These calculated values have been blurred a little, so none is exact

{"compound": "monoclinic hafnium dioxide", "space_group": "P21/c", "system": "vacancy–F defect pair (V_{O}–F_{O})", "method": "approximate DFT-HSE06", "binding energy of the complex ((F_{O}–V_{O})^{••} formed from F_{O}^{•} + V_{O}^{•}, energy released on pairing) [eV]": 0.12}
{"compound": "low quartz (silicon dioxide)", "system": "Cu–Mg defect pair (Cu_{i}–Mg_{Si})", "method": "approximate DFT-HSE06", "remark": "Mg_Si–Cu_i(0) can rearrange into a lower defect; Mg_Si–Cu_i can rearrange into a lower defect", "binding energy of the complex ((Mg_{Si}–Cu_{i})^{×} formed from Mg_{Si}′ + Cu_{i}^{•}, energy released on pairing) [eV]": 4.06}
{"compound": "4H-silicon carbide", "space_group": "P63mc", "system": "B–B defect pair (B_{Si}–B_{C})", "method": "approximate DFT-HSE06", "binding energy of the complex (neutral defects, energy released on pairing) [eV]": 1.01}
{"compound": "monoclinic ZrO2", "space_group": "P21/c", "system": "Hf on Zr's site next to Nb on Zr's site", "method": "approximate DFT-HSE06", "binding energy of the complex (neutral defects, energy released on pairing) [eV]": 0.02}